Output of a DFT surrogate (not calculations):

Within ML-r2SCAN meta-GGA, PtSn4Te2 (#164) is found to have a ρλ along the worst axis of 42.0 ×10⁻¹⁶ Ω m².
Within ML-r2SCAN meta-GGA, La3Cu2Te7 (R-3m) is found to have a ρλ along the worst axis of 252 ×10⁻¹⁶ Ω m².
Ag6ZnGa8 (#12) was studied in ML-r2SCAN meta-GGA, where its ρλ along the worst axis equals 16.0 ×10⁻¹⁶ Ω m².
Y14Sn3Ge5 (#194) was studied in ML-r2SCAN meta-GGA, where its ρλ along the worst axis equals 64 ×10⁻¹⁶ Ω m².
ZnAlPb (#150) was studied in ML-r2SCAN meta-GGA, where its ρλ along the worst axis equals 19.2 ×10⁻¹⁶ Ω m².
Within ML-r2SCAN meta-GGA, Ca2Cu4ZnSn3 (#115) is found to have a ρλ along the worst axis of 16.6 ×10⁻¹⁶ Ω m².
PrRh4B4 (P42/nmc) was studied in ML-r2SCAN meta-GGA, where its ρλ along the worst axis equals 17.8 ×10⁻¹⁶ Ω m².
Within ML-r2SCAN meta-GGA, La2Au3Sb (#69) is found to have a ρλ along the worst axis of 76 ×10⁻¹⁶ Ω m².
Cu2MoAl (P4/mmm) was studied in ML-r2SCAN meta-GGA, where its ρλ along the worst axis equals 13.3 ×10⁻¹⁶ Ω m².
VCoPt3 (#15) was studied in ML-r2SCAN meta-GGA, where its ρλ along the worst axis equals 19.3 ×10⁻¹⁶ Ω m².
Within ML-r2SCAN meta-GGA, Ba4Pt3 (#12) is found to have a ρλ along the worst axis of 48.4 ×10⁻¹⁶ Ω m².
La4Pt2Si (C2/m) was studied in ML-r2SCAN meta-GGA, where its ρλ along the worst axis equals 36.7 ×10⁻¹⁶ Ω m².
Within ML-r2SCAN meta-GGA, CaAu3 (#166) is found to have a ρλ along the worst axis of 21.5 ×10⁻¹⁶ Ω m².
Within ML-r2SCAN meta-GGA, La2Pd2Zn (#71) is found to have a ρλ along the worst axis of 20.4 ×10⁻¹⁶ Ω m².
Within ML-r2SCAN meta-GGA, MoPdCu (#107) is found to have a ρλ along the worst axis of 12.9 ×10⁻¹⁶ Ω m².
Within ML-r2SCAN meta-GGA, AlV4N2S (#25) is found to have a ρλ along the worst axis of 60 ×10⁻¹⁶ Ω m².
BaLu4Sn4Se (#59) was studied in ML-r²SCAN+rVV10, where its ρλ along the worst axis equals 112 ×10⁻¹⁶ Ω m².
Within ML-r2SCAN meta-GGA, Ru3SbO (#26) is found to have a ρλ along the worst axis of 60 ×10⁻¹⁶ Ω m².
Ba8InCu2Ag6Ge3 (I4/mmm) was studied in ML-r2SCAN meta-GGA, where its ρλ along the worst axis equals 103 ×10⁻¹⁶ Ω m².
Within ML-r2SCAN meta-GGA, NbRh6Ag5 (#65) is found to have a ρλ along the worst axis of 16.1 ×10⁻¹⁶ Ω m².
Lu5TiVNi5 (#65) was studied in ML-r2SCAN meta-GGA, where its ρλ along the worst axis equals 33.6 ×10⁻¹⁶ Ω m².
Within ML-r2SCAN meta-GGA, La2NiRuGa4 (#38) is found to have a ρλ along the worst axis of 22.8 ×10⁻¹⁶ Ω m².
La4Ru2Ir (#9) was studied in ML-r2SCAN meta-GGA, where its ρλ along the worst axis equals 58 ×10⁻¹⁶ Ω m².
Within ML-r2SCAN meta-GGA, Ba2Bi5Ga3 (#115) is found to have a ρλ along the worst axis of 199 ×10⁻¹⁶ Ω m².